Machine-learning estimates, not calculations

monoclinic Co₂Al₉(001) on an orthorhombic BaCeO₃(001) substrate
functional: estimated r2SCAN+rVV10
remark: this method failed a lab check: work of separation
work of separation: 1.7 J/m²

Pm-3m VTc(100) on P6/mmm LaGa2(0001)
functional: estimated r2SCAN+rVV10
work of separation: 4.2 J/m²

orthorhombic NiSi(001) on a kagome CoSn(101̄0) substrate
functional: estimated r2SCAN+rVV10
work of separation: 3.2 J/m²

L21 Co₂FeAl(100) on a rhombohedral NaRhO₂(101̄4) substrate
functional: estimated r2SCAN+rVV10
remark: this method failed a lab check: work of separation
work of separation: 2.4 J/m²